Machine-learning estimates for real and hypothetical materials:

ML-r2SCAN+rVV10 with HSE06 band edges run on CrB(010) (Cmcm) on KCuO₂(010) (Cmcm) (remark: this method failed a lab check) finished: Φ_Bn = 0.4 eV
ML-r2SCAN+rVV10 with HSE06 band edges run on NdGa₂(10-11) (P6/mmm) on Cs₂PtC₂(10-10) (P-3m1) (remark: this method failed a lab check; 4f levels left out) finished: Φ_Bn = 1.4 eV
ML-r2SCAN+rVV10 with HSE06 band edges run on Ag(111) (Fm-3m) on GaN(10-10) (P6₃mc) (remark: this method failed a lab check) finished: Φ_Bn = 1.4 eV
ML-r2SCAN+rVV10 with HSE06 band edges run on CoSi(111) (P2₁3) on RbDyS₂(0001) (R-3m) (remark: this method failed a lab check; 4f levels left out) finished: Φ_Bn = 3.0 eV
ML-r2SCAN+rVV10 with HSE06 band edges run on PrH₂(110) (Fm-3m) on LiF(100) (Fm-3m) (remark: this method failed a lab check; 4f levels left out) finished: Φ_Bn = 4.1 eV
ML-r2SCAN+rVV10 with HSE06 band edges run on P-6m2 NbN(10-10) on P-43m Cu3VS4(110) (remark: this method failed a lab check) finished: Φ_Bn = 1.4 eV
ML-r2SCAN+rVV10 with HSE06 band edges run on Fm-3m Al(100) on Pnma SrY2O4(101), fit 3 (remark: this method failed a lab check) finished: Φ_Bn = 1.3 eV
ML-r2SCAN+rVV10 with HSE06 band edges run on SrHg(110) (Pm-3m) on Cu₃VS₄(110) (P-43m) (remark: this method failed a lab check) finished: Φ_Bn = 0.4 eV
ML-r2SCAN+rVV10 with HSE06 band edges run on TaB₂(0001) (P6/mmm) on Mg₂Sn(111) (Fm-3m) (remark: this method failed a lab check) finished: Φ_Bn = -0.1 eV
ML-r2SCAN+rVV10 with HSE06 band edges run on Pm-3m RuAl(110) on Pnma LaRhO3(001) (remark: this method failed a lab check) finished: Φ_Bn = 0.8 eV
ML-r2SCAN+rVV10 with HSE06 band edges run on RuAl(110) (Pm-3m) on Rb₂S₃(010) (Cmc2₁) (remark: this method failed a lab check) finished: Φ_Bn = 0.7 eV
ML-r2SCAN+rVV10 with HSE06 band edges run on Pt₂Si₃(10-10) (P6₃/mmc) on ZnSe(110) (F-43m) (remark: this method failed a lab check) finished: Φ_Bn = 0.9 eV
ML-r2SCAN+rVV10 with HSE06 band edges run on P63/mmc Cr2AlC(0001) on P63/mmc CuAlO2(10-10) (remark: this method failed a lab check) finished: Φ_Bn = 1.6 eV
ML-r2SCAN+rVV10 with HSE06 band edges run on I4/mcm CoSn2(110) on Pnma Ca3SiO(100) (remark: this method failed a lab check) finished: Φ_Bn = 0.7 eV
ML-r2SCAN+rVV10 with HSE06 band edges run on Im-3m V(110) on I4/mmm La2O2Te(101), fit 2 (remark: this method failed a lab check) finished: Φ_Bn = 0.6 eV
ML-r2SCAN+rVV10 with HSE06 band edges run on CuTe(001) (Pmmn) on Sb₂Te₃(0001) (R-3m) (remark: this method failed a lab check) finished: Φ_Bn = 0.1 eV
ML-r2SCAN+rVV10 with HSE06 band edges run on Cmcm LaRh(001) on P42/n Ag4SiO4(101) (remark: this method failed a lab check) finished: Φ_Bn = 0.3 eV
ML-r2SCAN+rVV10 with HSE06 band edges run on CuSe₂(010) (Pnnm) on BiGaO₃(010) (Pcca) (remark: this method failed a lab check) finished: Φ_Bn = 2.2 eV
ML-r2SCAN+rVV10 with HSE06 band edges run on Cu₃Sn(001) (Pmmn) on CaS(100) (Fm-3m) (remark: this method failed a lab check) finished: Φ_Bn = 1.3 eV
ML-r2SCAN+rVV10 with HSE06 band edges run on HfSiS(001) (P4/nmm) on CdTe(110) (F-43m) (remark: this method failed a lab check) finished: Φ_Bn = 0.4 eV
ML-r2SCAN+rVV10 with HSE06 band edges run on Rh(100) (Fm-3m) on Si₃Ge(112) (P-4m2) [diamond structure (110)] (remark: this method failed a lab check) finished: Φ_Bn = 0.5 eV
ML-r2SCAN+rVV10 with HSE06 band edges run on W₂C(010) (Pbcn) on PbS(110) (Fm-3m) (remark: this method failed a lab check) finished: Φ_Bn = -0.2 eV
ML-r2SCAN+rVV10 with HSE06 band edges run on Pbcn Mo2C(101) on Cmc21 Bi2SiO5(100) (remark: this method failed a lab check) finished: Φ_Bn = 1.2 eV
ML-r2SCAN+rVV10 with HSE06 band edges run on P63/mmc AuSn(10-11) on Fm-3m SrO(100) (remark: this method failed a lab check) finished: Φ_Bn = 2.3 eV